Formula; Space group; System; Theory; Remark; Result
D0a NbPt3(010) slab; -; -; ML-DFT-r2SCAN; -; surface energy per unit area 2.24 J m-2
largely disordered ReTl/a-Al2O3; -; -; ML-DFT-r2SCAN; a learned potential made the glass; unrelaxed work of adhesion 0.53 J m-2
Al; Fm-3m; dilute Ti solute; ML-DFT-r2SCAN; -; solution energy relative to the elemental solute -1.15 eV
Fe16Pt34Zr50 amorphous alloy; -; -; ML-DFT-r2SCAN; a learned potential made the glass; energy of formation ΔE_f -0.61 eV per atom
ScAlSe3(0001) slab; #160; -; ML-DFT-r2SCAN; -; ionization energy 6.06 eV
Ti14NO17; #148; -; ML-DFT-r2SCAN; -; formation energy per atom -2.93 eV per atom
interface of La0.5Bi0.5InO3 with Ba0.5Sr0.5TiO3 on a (001) SrZr0.5Hf0.5O3 substrate; -; -; an ML model of a dielectric-dependent hybrid + SOC; this method failed a lab check; conduction band step from the first layer to the second layer -1.17 eV
Rb2GeBi2Se6; #147; -; ML-r2SCAN+rVV10; -; formation energy per atom -0.72 eV per atom
TiB/Ge (110) Schottky junction; -; -; ML-r2SCAN with HSE06 band edges; this method failed a lab check; n-type barrier height 0.50 eV
Sc3Ir3Al2B; #189; -; ML-DFT-r2SCAN; -; modulus of rigidity (G) 92 GPa
Cs2NaGaAs2; #72; -; ML-r2SCAN+rVV10; -; m_e* 0.36 m₀
SrBi2O4; #12; Ir atom occupying a Bi lattice site; ML-DFT-HSE06; further charges may be stable; trap level E_t − E_v (0/-1) 2.51 eV
Zn3Bi7; Im-3m; (110) surface; ML-DFT-r2SCAN; -; surface energy per unit area 0.29 J m-2
MgIn4As4Se; R3m; -; ML-DFT-r2SCAN; -; formation energy per atom -0.56 eV per atom
Pd2PN3; #36; -; ML-HSEsol; -; high-frequency dielectric constant 10.2
alpha-HfMo2O8; -; point defect H_i; ML-DD-RSH-CAM; further charges may be stable; trap level E_t − E_v (+1/0) 4.64 eV